Calculated results with some random noise added

approximate DFT-HSE06 predicts that a vacancy–nitrogen defect pair (VSi–NC) in 4H-silicon carbide (remark: N_C–v_Si can rearrange into a lower defect; v_Si can rearrange into a lower defect) has a binding energy (positive if they attract) (N_C(+1) + v_Si(0) → N_C–v_Si(+1)) of 0.72 eV.

approximate DFT-HSE06 predicts that a scandium–nitrogen defect pair (ScHf–NO) in ferroelectric orthorhombic hafnium oxide has a transition level above valence band (+2/+1) of 1.57 eV.